Machine-learning estimates, not calculations

surrogate HSE06 predicts that a F_N substitution next to a V_N vacancy in hexagonal GaN has a binding energy of the pair in charge state +3 of -0.69 eV. ML-HSE06 predicts that a nearest-neighbor pair of an extra, interstitial F atom and Lu at a Hf site in ferroelectric orthorhombic HfO2 (remark: shallow levels aren't counted) has a -1/-2 charge-state transition energy above the VBM of 1.42 eV. estimated HSE06 gives the nearest-neighbour pair of a single F atom replacing S and one La atom in place of a host Zn atom in zinc-blende ZnS a E_B (neutral) of 2.35 eV. ML-estimated HSE06 gives Mg at a site normally held by Si paired with the Lu-on-Si substitution at nearest-neighbour distance in quartz (SiO2) (space group P3221) a fixed-charge binding energy for Lu_Si(-1) + Mg_Si(-2) → Lu_Si–Mg_Si(-3) of -1.81 eV. estimated HSE06 gives a nearest-neighbor pair of a N_i interstitial and Sn on the Al site in alpha-Al2O3 a neutral complex dissociation energy of 3.18 eV. ML-predicted HSE06 predicts that a nearest-neighbor pair of tin replacing a carbon atom and substitutional rhenium on the carbon sublattice in 3C-SiC (remark: shallow levels aren't counted) has a transition level above valence band (+1/0) of 2.19 eV. ML-estimated HSE06 gives S on O's site next to Sr on Zn's site in wurtzite ZnO a binding energy (Fermi level at the conduction band's bottom) of -0.29 eV. surrogate HSE06 gives Si substituting for Mo paired with a missing Mo atom in bulk 2H-MoS2 a binding energy (positive if they attract) (Si_Mo(-1) + v_Mo(-1) → Si_Mo–v_Mo(-2)) of 0.93 eV.